Sc4Rh2Zn5 [#10] by ML-r²SCAN => bulk modulus K 89 GPa
LaBiSbO6 [#2] by ML-r²SCAN => valence-band hole effective mass 6.1 m₀
Sr2Ni4InAl3 [P-4m2] by ML-r²SCAN => unscreened plasma frequency 4.48 eV
InAs0.625P0.375/Zn0.4375Cd0.5625Se0.1875Te0.8125 on ZnTe(001) by ML-HSE06 + spin-orbit coupling (remark: this method failed a lab check) => conduction-band offset (Zn0.4375Cd0.5625Se0.1875Te0.8125 minus InAs0.625P0.375) 0.83 eV
I41/a ZrGeO4(001) on Pbam PbZrO3(001) by ML-r2SCAN+rVV10 (remark: this method failed a lab check) => ideal work of separation 1.62 J/m2
Cd0.375Mg0.625S0.0625Te0.9375/CdTe interface, strained to CdSe0.5Te0.5 (110) by ML-HSE06 + spin-orbit coupling (remark: this method failed a lab check) => valence-band offset (Cd0.375Mg0.625S0.0625Te0.9375 minus CdTe) -0.53 eV
AgC2N3 [Pnma], (010) surface by ML-r2SCAN+rVV10 => surface formation energy 0.24 J/m2
ZrPd12Al3 [#123] by ML-r²SCAN => shear modulus G 61 GPa
Ni (111) deposited on MoO2 (010) by ML-r2SCAN+rVV10 (remark: this method failed a lab check) => ideal work of separation 1.84 J/m2
non-crystalline As18Ga22Ge7S53 by an ML model of a learned potential => density ρ 3.38 g/cm^3
amorphous Sb22Te55Si23 by ML-r2SCAN+rVV10 (remark: a learned potential made the glass) => density ρ 4.94 g/cm^3
silicon diphosphide (SiP2) [#55], phosphorus-site carbon by ML-HSE06 (remark: further charges may be stable) => (0/−) CTL above the VBM 0.67 eV
Mg4Ni8Hg3O15 [#160] by ML-r2SCAN+U => shear modulus G 48.1 GPa
Hf2VTe2 [#139] by ML-r2SCAN+rVV10 => bulk modulus K 52 GPa
Mg4GeSi [#166], neutral magnesium vacancy defect, magnesium chemical potential at its upper limit by ML-r²SCAN => defect formation energy 1.67 eV
Nb3Pb/ZnO (0001) by ML-r²SCAN => specific interfacial energy -1.44 J/m2